{"formula": "Na3 Nb1 Se4", "sg": "P-3, no. 147", "xc": "ML-r2SCANh", "static k value": 9.1}
{"formula": "Pm-3m SrZrO3(100) with a F-43m InP(110) overlayer, coincidence cell 4", "xc": "ML-r2SCAN+rVV10", "remark": "this method failed a lab check", "ideal work of separation [J m⁻²]": 0.78}